Estimated by a model fitted to DFT

[estimated r2SCAN+rVV10] P4/mmm TiAl(110) on P-62m SrP(10-10) (remark: this method failed a lab check: work of separation): work of separation = 1.75 J/m2
[estimated r2SCAN+rVV10] Fm-3m TaC(100) on P63/mmc Er(0001): work of separation = 2.99 J/m2
[estimated r2SCAN+rVV10] Pm-3n Mo3Ge(100) on I4/mmm ZrH2(101): work of separation = 2.73 J/m2
[estimated r2SCAN+rVV10] Ag(001) on top of V2C(111) (remark: this method has passed no lab check, and failed one on pairs that react): work of separation = 2.45 J/m2
[estimated r2SCAN+rVV10] P63/mmc BaNiO3(10-10) on R-3m KErS2(10-14): work of separation = 0.59 J/m2
[estimated r2SCAN+rVV10] P-6m2 WN(0001) on F-43m AlSb(111)B (remark: this method failed a lab check: work of separation): work of separation = 3.36 J/m2
[estimated r2SCAN+rVV10] P63/mmc Ti(10-11) on P63/mmc RhTe(10-11): work of separation = 4.08 J/m2
[estimated r2SCAN+rVV10] Fm-3m Ni(110) on P4/mmm TaRu(110): work of separation = 5.17 J/m2
[estimated r2SCAN+rVV10] Pm-3m SrMg(100) on P4/mmm NbRu(110): work of separation = 2.66 J/m2
[estimated r2SCAN+rVV10] Pm-3m NdZn(110) on P3121 GeO2(10-11) (remark: this method failed a lab check: work of separation): work of separation = 2.66 J/m2
[estimated r2SCAN+rVV10] Pm-3m VRh3(100) on Pm-3m TlBr(110) (remark: this method failed a lab check: work of separation): work of separation = 1.46 J/m2
[estimated r2SCAN+rVV10] P4/mmm BaNb7O9(001) on Pbam PbZrO3(001) (remark: this method failed a lab check: work of separation): work of separation = 2.57 J/m2
[estimated r2SCAN+rVV10] Pnma SrRuO3(010) on Amm2 BaTiO3(010) (remark: this method failed a lab check: work of separation): work of separation = 1.83 J/m2
[estimated r2SCAN+rVV10] Pnnm PtGe2(110) on I4/mmm SnF4(001) (remark: this method failed a lab check: work of separation): work of separation = 0.31 J/m2
[estimated r2SCAN+rVV10] P-6m2 MoP(10-11) on Fd-3m PrMg2(110): work of separation = 3.01 J/m2
[estimated r2SCAN+rVV10] P63/mmc Ho(0001) on P-1 Fe3Al2Si3(001) (remark: this method failed a lab check: work of separation): work of separation = 3.39 J/m2
[estimated r2SCAN+rVV10] Cmcm CaTi2O4(021) on Fm-3m Al(110): work of separation = 2.59 J/m2
[estimated r2SCAN+rVV10] R3m RbIO3(11-20) on P42/mnm MgF2(100): work of separation = 0.7 J/m2
[estimated r2SCAN+rVV10] P-3m1 La2O2Se(0001) on R-3m TlErS2(0001): work of separation = 0.28 J/m2
[estimated r2SCAN+rVV10] P-3m1 Sb2Te(0001) on P-3m1 MgBe2N2(0001) (remark: this method failed a lab check: work of separation): work of separation = 0.3 J/m2
[estimated r2SCAN+rVV10] Au(001) on top of Mo2C(110) (remark: this method has passed no lab check, and failed one on pairs that react): work of separation = 3.32 J/m2
[estimated r2SCAN+rVV10] Pm-3m HoMg(110) on Fm-3m Na2Se(110) (remark: this method failed a lab check: work of separation): work of separation = 0.85 J/m2
[estimated r2SCAN+rVV10] Pnma Pt3Ge2(001) on Fddd TiSi2(111): work of separation = 2.07 J/m2
[estimated r2SCAN+rVV10] I4/mcm Ni2B(101) on Pm-3m ZrRu(100): work of separation = 4.84 J/m2